Neural-network predictions for possibly hypothetical materials.

interface between MoRh3 and CdSe(10-10) by ML-r2SCAN with HSE06 band edges (remark: this method failed a lab check) → barrier height ΦBn -0.08 eV
Zr2ZnSiNiRh (P63/mmc, #194) by ML-HSE06 → predicted energy band gap 0.00 eV
Pt2VO6 (P42/mnm, #136) by ML-r2SCAN+U → formation energy per atom -1.34 eV per atom
BaYAuTeS2 (Cmcm, #63) by ML-r2SCAN+rVV10 → formation energy per atom -1.71 eV per atom
Y0.7La0.3O0.91N0.39 on a ML WSe2 substrate by ML-r2SCAN with hybrid band edges (remark: a learned potential made the glass; this method failed a lab check) → electron tunneling barrier 2.14 eV
interface of β-Al1.5In0.25Ga0.25O3 with β-Al1.25In0.25Ga0.5O3 (substrate: β-Al0.25Ga1.75O3(010)) by an ML model of a dielectric-dependent hybrid + spin-orbit coupling (remark: this method failed a lab check) → electron barrier from β-Al1.5In0.25Ga0.25O3 into β-Al1.25In0.25Ga0.5O3 -0.23 eV
P-3m1 Nd2O2Se(01-11) on Fm-3m BaO(100) by ML-r2SCAN+rVV10 (remark: this method failed a lab check) → work of separation W_sep 0.73 J/m2
AuGeSb2 (I-42d), Au and Sb on each other's sites, charge: 0 by ML-r2SCAN → E_f (close antisite pair) 0.87 eV
TlInTeO6 (P42nm, #102) by ML-r2SCAN (remark: without LO-TO splitting) → ω_max(Γ) 752 cm⁻¹
Hf3Mg4Zn2O12 (Pmm2, #25) by ML-r2SCAN → hole effective mass mh* 2.05 mₑ
La6WO12 (R-3, #148), Pr_La, at the chemical potential limit most favorable to the defect by ML-r2SCAN with HSE06 band edges (remark: further charges may be stable) → formation energy (EF = Eg/2) 0.02 eV
Ta4GaGeC2 (P-6m2, #187), carbon diffusion via vacancies, path: the easiest by ML-r2SCAN on a learned potential's paths → Em 3.02 eV